Ag2Dy2Ba3O5Te2 in Cmcm / ML-r2SCAN+SOC / magnitude of the valence-band spin splitting 0.00 meV
Mo2K6ClO11 in Pna21 / ML-r2SCAN+SOC / magnitude of the valence-band spin splitting 0.00 meV
AgLa5S8 in I-4 / ML-r2SCAN+SOC / magnitude of the valence-band spin splitting 0.00 meV
Na2CsBSe3 in Pmmn / ML-r2SCAN+SOC / magnitude of the valence-band spin splitting 0.00 meV
ScHfC2N5 in C2 / ML-r2SCAN+SOC / magnitude of the valence-band spin splitting 6.41 meV
Be2PAs in Cm / ML-r2SCAN+SOC / magnitude of the valence-band spin splitting 0.07 meV
ZrSrNa2F8 in R3m / ML-r2SCAN+SOC / magnitude of the valence-band spin splitting 0.07 meV
Tl2Al3Cs15S22 in P21/m / ML-r2SCAN+SOC / magnitude of the valence-band spin splitting 0.00 meV
RbIF6 in R-3 / ML-r2SCAN+SOC / magnitude of the valence-band spin splitting 0.00 meV
AlGaBeTe2Se2 in C2 / ML-r2SCAN+SOC / magnitude of the valence-band spin splitting 0.47 meV
MnKN in R3m / ML-r2SCAN+SOC / magnitude of the valence-band spin splitting 0.12 meV
W7MoSe16 in P-6m2 / ML-r2SCAN+SOC / magnitude of the valence-band spin splitting 5.67 meV
AsP2AuO9 in P-4m2 / ML-r2SCAN+SOC / magnitude of the valence-band spin splitting 0.09 meV
Sr2InAsO5 in Ima2 / ML-r2SCAN+SOC / magnitude of the valence-band spin splitting 0.02 meV
Cs6Rb9V5Se20 in Pnma / ML-r2SCAN+SOC / magnitude of the valence-band spin splitting 0.00 meV
C12H26Br2V2O2 in P-1 / ML-r2SCAN+SOC / magnitude of the valence-band spin splitting 0.00 meV